Surrogate-model predictions

Compound & Space group & System & Functional & Result \\
\hline
SiC & F-43m & vacancy-mediated Co diffusion, 3C, on C's site, paired with a vacancy of C, charge +2 & ML-predicted r2SCAN & hopping barrier for long-range diffusion 5.86 eV \\
monoclinic HfO2 & P21/c & substitutional rhenium on the hafnium sublattice next to an extra, interstitial potassium atom & estimated HSE06 & binding energy (attraction positive) for Re_Hf(+1) + K_i(+1) → Re_Hf–K_i(+2) -0.04 eV \\